Estimated by a model fitted to DFT

ML-estimated r²SCAN+rVV10 gives D88 Ti5Si3(10-10)/C-type Lu2O3(110) (remark: this method failed a lab check: work of separation) a work of separation of 2.31 J/m².

ML-estimated r²SCAN+rVV10 predicts that I41md NbAs(001) on I4/mmm Sr3Ti2O7(001) (remark: this method failed a lab check: work of separation) has a work of separation of 1.62 J/m².

ML-estimated r²SCAN+rVV10 predicts that orthorhombic Pd2B(101)/rhombohedral BaTiO3(11-20) (remark: this method failed a lab check: work of separation) has a work of separation of 1.07 J/m².

ML-estimated r²SCAN+rVV10 gives tetragonal TiH2(101)/L12 ScRh3(111) a work of separation of 3.36 J/m².

ML-estimated r²SCAN+rVV10 gives Cmcm ZrGe2(001) on I4/mcm Ir3Si(001) a work of separation of 4.07 J/m².

ML-estimated r²SCAN+rVV10 predicts that P3121 Se(10-10) on Pmc21 AlGaN2(100) [wurtzite (11-20)] has a work of separation of 0.69 J/m².

ML-estimated r²SCAN+rVV10 gives orthorhombic PtSi(100)/rhombohedral TlErS2(0001) (remark: this method failed a lab check: work of separation) a work of separation of 0.45 J/m².

ML-estimated r²SCAN+rVV10 gives cubic LaSe(100)/tetragonal MgH2(110) (remark: this method failed a lab check: work of separation) a work of separation of 0.91 J/m².

ML-estimated r²SCAN+rVV10 gives NaCl-type NdSb(100)/tetragonal Hf3Si2(100) a work of separation of 1.89 J/m².

ML-estimated r²SCAN+rVV10 predicts that YAlO3(010) with a Hf(0001) overlayer (remark: this method failed a lab check: a work of adhesion's change between two substrates) has a work of separation of 3.17 J/m².

ML-estimated r²SCAN+rVV10 predicts that cubic SrHg(110)/sulvanite-type Cu3VSe4(110) (remark: this method failed a lab check: work of separation) has a work of separation of 1.52 J/m².

ML-estimated r²SCAN+rVV10 gives cubic CoSi(100)/hexagonal ScB2(10-11) a work of separation of 3.16 J/m².

ML-estimated r²SCAN+rVV10 predicts that β-PbF2(110)/SiC(110) (F-43m) has a work of separation of 2.27 J/m².

ML-estimated r²SCAN+rVV10 gives TaN-terminated ε-TaN-structured TaN(0001) with an AgMg(110) overlayer (remark: this method has passed no lab check, and failed one on pairs that react) a work of separation of 2.32 J/m².

ML-estimated r²SCAN+rVV10 gives orthorhombic Ir2Si(010)/half-Heusler LiAlGe(110) (remark: this method failed a lab check: work of separation) a work of separation of 2.86 J/m².

ML-estimated r²SCAN+rVV10 predicts that hexagonal Ti2AlC(0001)/β-YSF(10-10) (remark: this method failed a lab check: work of separation) has a work of separation of 1.73 J/m².

ML-estimated r²SCAN+rVV10 predicts that trigonal PtSe2(0001)/cubic ZnSe(110) (remark: this method failed a lab check: work of separation) has a work of separation of 0.27 J/m².

ML-estimated r²SCAN+rVV10 gives β-Ta2N(0001)/orthorhombic Sr2Ge(100) (remark: this method failed a lab check: work of separation) a work of separation of 1.59 J/m².

ML-estimated r²SCAN+rVV10 predicts that antifluorite Be2C(111)/tetragonal Ba2TiSi2O8(110) has a work of separation of 1.8 J/m².

ML-estimated r²SCAN+rVV10 predicts that Fm-3m TiN(100) on Pm-3m SrTl(111) has a work of separation of 0.96 J/m².

ML-estimated r²SCAN+rVV10 predicts that orthorhombic SrCaGe(001)/rhombohedral ZnSnF6(01-12) has a work of separation of 1.88 J/m².

ML-estimated r²SCAN+rVV10 predicts that hexagonal TaSi2(0001)/rhombohedral RbSmSe2(0001) (remark: this method failed a lab check: work of separation) has a work of separation of 0.34 J/m².

ML-estimated r²SCAN+rVV10 gives monoclinic Ni3Sn4(001)/trigonal PtSe2(0001) a work of separation of 0.85 J/m².

ML-estimated r²SCAN+rVV10 gives orthorhombic NiSi(011)/cubic ZrRu(111) a work of separation of 4.67 J/m².